ML estimates for known or invented materials (not simulated directly):

Crystal & Symmetry & System & Theory & Remark & Result \\
\hline
Sc3Si5 on BP(110) & - & - & ML-r²SCAN & - & areal energy density of the interface 0.90 J/m^2 \\
amorphous SiO$_{2}$/HfO$_{2}$ stack with an oxide layer whose cations are 50% europium and 50% polonium & - & - & ML-r²SCAN & a learned potential made the glass; this method failed a lab check; the HfO2 is largely crystalline & threshold-voltage change (ΔV$_{TH}$) -0.781 V \\
triclinic KBa$_{6}$Fe$_{3}$AuS$_{10}$ & P-1, No. 2 & V$_\text{Fe}$ defect, in the growth regime where the defect forms most readily & ML-r2SCAN+rVV10 with HSE06 band edges & further charges may be stable & defect formation enthalpy with the Fermi energy at midgap 0.62 eV \\
monoclinic Ca-Ga-Al compound Ca$_{2}$Ga$_{2}$Al & C2/m, No. 12 & - & ML-r²SCAN & - & ΔH$_{f}$ -0.50 eV/atom \\
Sr$_{x}$Pb$_{1-x}$SnO$_{3}$ (x = 0.5)/NaTa$_{x}$Sb$_{1-x}$O$_{3}$ (x = 0.5) heterostructure grown on PrScO$_{3}$(001) & - & - & an ML model of a dielectric-dependent hybrid + spin-orbit coupling & this method failed a lab check & conduction-band offset (second layer minus the first layer) 0.39 eV \\
crystalline TiPtC$_{2}$/a-Al$_{2}$O$_{3}$ gate stack, interfacial oxygen 4.5 nm⁻² & - & - & ML-r²SCAN & a learned potential made the glass; this method failed a lab check & EWF 4.32 eV \\
amorphous P5Te64Se31 & - & - & ML-r2SCAN+rVV10 & a learned potential made the glass & gravimetric density 5.25 g cm⁻³ \\
largely disordered CaRu/a-HfO$_{2}$ gate stack & - & - & ML-r²SCAN & a learned potential made the glass & work per unit area to separate the interface without relaxation 3.63 J/m^2 \\
cubic Sc$_{3}$ZrAs$_{4}$ (scandium zirconium arsenide) & Pm-3m, No. 221 & - & ML-r²SCAN & - & plasma energy ħω_p (r2SCAN) 3.97 eV \\
hexagonal Ni-Pd-Al compound Ni$_{2}$PdAl$_{2}$ & P-6m2, No. 187 & - & ML-r²SCAN & - & shear modulus of elasticity 60 GPa \\
tetragonal Cs$_{6}$RbAg$_{3}$Pd$_{2}$Br$_{18}$ & P4$_{2}$/mcm, No. 132 & - & ML-r2SCAN+rVV10 & - & estimated electronic band gap 0.07 eV \\
Cl-doped Ag at 650 K & - & - & ML-r²SCAN & - & grain boundary segregation free energy -0.49 eV \\
orthorhombic YCoSi (yttrium cobalt silicide) & Pnma, No. 62 & (021) face & ML-r²SCAN & - & work function 3.31 eV \\
Al$_{x}$Ga$_{1-x}$P (x = 0.6875)/Al$_{x}$Ga$_{1-x}$P (x = 0.25) heterostructure grown on GaAs(001) & - & - & ML-HSE06 + spin-orbit coupling & this method failed a lab check & conduction-band offset (second layer minus the first layer) 0.15 eV \\
Au (001) on an Al-terminated Ta$_{2}$AlC (0001) substrate & - & - & ML-r2SCAN+rVV10 & this method failed a lab check & work of separation 3.49 J/m^2 \\
monoclinic Zr-Nb-Ba compound ZrNb$_{2}$Ba & C2, No. 5 & - & ML-r²SCAN & - & shear modulus of elasticity 15.5 GPa \\
trigonal AcCrTeO$_{6}$ & P-31c, No. 163 & - & ML-r2SCAN+U & - & effective mass of electrons 0.90 m₀ \\
LaAl$_{x}$Sc$_{1-x}$O$_{3}$ (x = 0.75)/K$_{x}$Na$_{1-x}$TaO$_{3}$ (x = 0.5) heterostructure grown on LaAlO$_{3}$(001) & - & - & an ML model of a dielectric-dependent hybrid + spin-orbit coupling & this method failed a lab check & conduction-band offset (second layer minus the first layer) -2.09 eV \\
monoclinic SrYScO$_{4}$ (strontium yttrium scandium oxide) & P2$_{1}$/m, No. 11 & (010) face, from the bulk band edges & ML-r²SCAN & - & E$_{vac}$ − E$_{VBM}$ 5.10 eV \\
rhombohedral Cu-Be-Al compound Cu$_{4}$Be$_{3}$Al$_{2}$ & R-3m, No. 166 & - & ML-r²SCAN & - & intrinsic resistivity at 300 K 6.2 μΩ·cm \\
Pt4CuSb3 & Ibam & (010) surface & ML-PBEsol & - & work function 4.69 eV \\
Ba3SrAg2 & C2/m & - & ML-r2SCAN+rVV10 & - & ω$_{p}$ 2.07 eV \\
(001) orthorhombic CdC$_{4}$N$_{6}$ surface & Pnma, No. 62 & from the bulk band edges & ML-HSE06 & - & E$_{vac}$ − E$_{VBM}$ 7.80 eV \\
monoclinic Mg$_{2}$NbWO$_{6}$ (magnesium niobium tungsten oxide) & P2$_{1}$/c, No. 14 & - & ML-r2SCAN+U and HSE06 & - & low-frequency dielectric constant 24.7 \\